Predictions of a model fitted to DFT for known or invented materials

amorphous Te-Se-As-Ga (12 at.% Se, 10 at.% As and 10 at.% Ga, balance Te)
functional: ML-r²SCAN+D3
remark: a learned potential made the glass
form. energy: -0.02 eV atom⁻¹

NbIr (100) (P4/mmm)/K (110) (Im-3m)
functional: ML-r²SCAN+rVV10
remark: this method failed a lab check
interfacial work of separation: 1.34 J/m2

Fm-3m Cu(111) on I-42d ZnGeAs2(110)
functional: ML-r²SCAN+rVV10
remark: this method failed a lab check
interfacial work of separation: 1.82 J/m2

InP0.5625Sb0.4375/Al0.5625Ga0.4375Sb on In0.125Al0.875Sb(001)
functional: ML-HSE06 + SOC
remark: this method failed a lab check
valence band discontinuity ΔE$_{v}$ (positive if higher in InP$_{0.5625}$Sb$_{0.4375}$): -0.16 eV

junction between Hg$_{0.625}$Zn$_{0.375}$S$_{0.8125}$Te$_{0.1875}$ and Zn$_{0.0625}$Cd$_{0.625}$Mg$_{0.3125}$S (substrate: InP(001))
functional: ML-HSE06 + SOC
remark: this method failed a lab check
conduction band discontinuity ΔE$_{c}$ (positive if higher in Zn$_{0.0625}$Cd$_{0.625}$Mg$_{0.3125}$S): 0.90 eV

TiS$_{2}$/ML BiOCl contact
functional: ML-r²SCAN+rVV10 with HSE06 band edges
remark: this method failed a lab check
n-type SBH: 1.27 eV

P41212 TeO2(101) on P212121 Ag2SiS3(001)
functional: ML-r²SCAN+rVV10
remark: this method failed a lab check
interfacial work of separation: 0.44 J/m2

Sc2Hf6Ga3C4Br (P-6m2), (0001) surface
functional: ML-r2SCAN
E$_{vac}$ − E$_{F}$: 4.07 eV

HfS$_{2}$ (Fd-3m, cubic), F$_{S}$ center
functional: ML-HSE06
remark: further charges may be stable
transition level ε(+/0) measured from the VBM: 1.39 eV

TiSn$_{7}$O$_{16}$ (Immm, orthorhombic), N$_{O}$ center
functional: ML-r²SCAN with HSE06 band edges
remark: further charges may be stable
transition level ε(+/0) measured from the VBM: 0.35 eV

CsSbO$_{2}$ (P6$_{3}$/mmc, hexagonal), Cl$_{O}$ center
functional: ML-DD-RSH-CAM
remark: further charges may be stable
transition level ε(0/−) measured from the VBM: 3.66 eV

P$_{12}$H$_{10}$Te$_{2}$O$_{5}$Pb (Cc, monoclinic)
functional: ML-r²SCAN+rVV10
conduction-band effective mass: 1.62 m_e

PtAs2 (C2/c), (010) surface, from the bulk band edges
functional: ML-r2SCAN
VBM depth below vacuum: 5.29 eV

Co (0001) (P6$_{3}$/mmc) on AlP (110) (F-43m)
functional: ML-r²SCAN+rVV10 with HSE06 band edges
remark: this method failed a lab check
n-type SBH: 0.54 eV

K$_{3}$PbS$_{6}$ (R-3, rhombohedral), (11-20) surface plane
functional: ML-r2SCAN
energy of adsorption of CH$_{3}$ (r²SCAN meta-GGA): 0.75 eV

ZrV$_{4}$ (C2/m, monoclinic), (40-1) surface plane
functional: ML-r2SCAN
E$_{vac}$ − E$_{F}$: 3.76 eV

LiIrMo$_{3}$O$_{8}$ (P6$_{3}$mc, hexagonal)
functional: ML-r²SCAN+U
shear modulus G: 94 GPa

Ca$_{2}$BeAs$_{2}$ (Ibam, orthorhombic), (130) surface plane
functional: ML-r2SCAN
VBM depth below vacuum: 3.37 eV

CaZnSe$_{2}$ (Pnma, orthorhombic), (011) surface plane
functional: ML-r2SCAN
E$_{surf}$: 0.42 J/m2

MgCd$_{2}$Te$_{2}$Se (P2$_{1}$/m, monoclinic)
functional: ML-r²SCAN and r²SCAN+rVV10
static dielectric constant ε$_{0}$: 9.0

FrGaH$_{4}$ (I4$_{1}$/amd, tetragonal)
functional: ML-r2SCAN
formation enthalpy: -0.20 eV atom⁻¹

Y$_{6}$BiSe$_{4}$ (Cmcm, orthorhombic)
functional: ML-r2SCAN
plasma energy: 2.25 eV

Ca$_{3}$MgAg$_{2}$ (P4/mmm, tetragonal), (001) surface plane
functional: ML-r2SCAN
E$_{surf}$: 0.68 J/m2

MgTiN$_{2}$ (I-43m, cubic), 300 K
functional: ML-r2SCAN
phonon thermal conductivity of the isotopically pure crystal: 38 W/mK

CaTi2O4 (Cmcm)
functional: ML-r²SCANh
remark: without LO-TO splitting
highest Γ-point phonon frequency: 676 cm⁻¹

ScW$_{3}$B (Pm-3m, cubic), interchange of one W atom and one Sc atom, charge: 0
functional: ML-r2SCAN
total energy change on exchanging the positions of two nearby atoms: 2.09 eV

RhTl3 (P42/mnm)
functional: ML-HSE06
estimated band gap: 0.00 eV

H-terminated diamond (110)/YPd$_{3}$ interface
functional: ML-r²SCAN with HSE06 band edges
remark: this method failed a lab check
n-type SBH: 4.50 eV

Au (111) (Fm-3m)/Mg$_{2}$PN$_{3}$ (100) (Cmc2$_{1}$)
functional: ML-r²SCAN+rVV10
remark: this method failed a lab check
interfacial work of separation: 1.12 J/m2

WPtF$_{6}$ (R-3, rhombohedral), (0001) surface plane
functional: ML-r²SCAN+U
E$_{surf}$: 0.45 J/m2

Cu3(P2O7)2 (P21/c)
functional: ML-r2SCAN
formation enthalpy: -1.73 eV atom⁻¹

Gd6CdSnO12 (P1)
functional: ML-HSE06
estimated band gap: 4.33 eV